Surrogate-model predictions

| Compound | Space group | Functional | Modulus of elasticity in shear [GPa] |
|---|---|---|---|
| Y3InSb12Se10 | Cm | ML-r²SCAN | 12.9 |